crystal	symmetry	system	functional	remark	result
SbO$_2$F	Im$\bar{3}$m, #229	-	ML-r2SCAN+U	-	heat of formation -1.72 eV atom⁻¹
Zr2HfO6	Pbcn	-	ML-r2SCAN	without LO-TO splitting	highest phonon wavenumber at q = 0 (without LO–TO splitting) 789 1/cm
crystalline RuW on amorphous Al2O3	-	-	ML-r2SCAN	a learned potential made the glass; this method failed a lab check	effective work function (EWF) 4.51 eV
film of hexagonal LaZn$_5$(10$\bar{1}$0) on tetragonal InGaP$_2$(001) [zincblende (100)]	-	-	ML-r2SCAN+rVV10	this method failed a lab check	work per unit area to separate the interface into two free surfaces 1.99 J m⁻²
Rb4ReO4	C2/m	(20-1) surface	an ML model of the study of adsorption in HSE06+D4 (starting from r2SCAN's structures)	-	HSE06+D4 adsorption energy of hydrogen -0.39 eV
Pt5Ga3 on Ge(110)	-	-	ML-r2SCAN	-	interfacial energy 0.27 J m⁻²
(0001) MnNi$_3$ surface	P6$_3$/mmc, #194	-	ML-r2SCAN	-	WF 4.78 eV
rhombohedral Bi(0001) on a cubic CaSe(100) substrate	-	-	ML-r2SCAN+rVV10 with HSE06 band edges	this method failed a lab check	n-type barrier height 1.63 eV
Zn2Ag15Sb3As4S12Cl10	Amm2	-	ML-r2SCAN	-	CBM effective mass 0.85 mₑ
β-W(100) on a rhombohedral CuRhO$_2$(10$\bar{1}$4) substrate	-	-	ML-r2SCAN+rVV10 with HSE06 band edges	this method failed a lab check	n-type barrier height 1.16 eV
ordered KTa$_{0.4}$Nb$_{0.6}$O$_2$F$_2$	Cm, #8	-	ML-r2SCAN	-	electronic dielectric constant 3.20
La$_6$MoO$_{12}$	R$\bar{3}$, #148	neutral Mo-site vacancy, molybdenum chemical potential at its upper limit	ML-r2SCAN	-	defect formation enthalpy ΔH$_f$ 14.47 eV
K$_2$Rb$_2$Hf$_2$SeO$_8$	P4mm, #99	-	ML-HSE06	-	electronic dielectric constant 3.26
Cu2SiSe3	Cc	interstitial H	an ML model of the study of a defect (r2SCAN, against HSE06's band edges)	further charges may be stable	defect formation energy for a midgap Fermi level, minimized over the allowed atomic chemical potentials 1.41 eV
YCaBi	P63mc	neutral Bi vacancy, Bi-rich	ML-r2SCAN	-	defect formation enthalpy ΔH$_f$ 3.84 eV
(120) PbZrO$_3$ surface	P2$_1$/c, #14	-	ML-r2SCAN	-	ionisation energy 5.46 eV
CsCrP$_2$Se$_7$	C2, #5	-	ML-r2SCAN+rVV10	-	shear modulus 9.9 GPa
CuBe2GaTe4	I-4	-	ML-r2SCAN and r2SCAN+rVV10	-	ε(0) 10.4
AgCd$_2$BiS$_4$	Cmmm, #65	neutral Ag-site vacancy, silver chemical potential at its upper limit	ML-r2SCAN+rVV10	-	defect formation enthalpy ΔH$_f$ 0.32 eV
SrCu(SbO4)(OH)	P212121	-	ML-r2SCAN	-	predicted bandgap energy 1.32 eV
(20$\bar{2}$5) Sc$_3$Pd$_4$Ga surface	R$\bar{3}$m, #166	-	ML-RPBE	-	nitrogen adsorption energy calculated with the RPBE functional -1.09 eV
BaSrNb$_3$Ag$_3$Pd$_6$	P4/mmm, #123	-	ML-r2SCAN	-	bulk modulus B$_0$ 73 GPa
Li$_2$PAsO$_4$	Fdd2, #43	Zn interstitial	an ML model of the study of a defect (r2SCAN, against HSE06's band edges)	further charges may be stable	defect formation energy for a midgap Fermi level, minimized over the allowed atomic chemical potentials 3.47 eV
melt-quenched amorphous Mg$_{33}$Te$_{47}$S$_{20}$	-	-	ML-r2SCAN+rVV10	a learned potential made the glass	mass density (ρ) 4.41 g/cm^3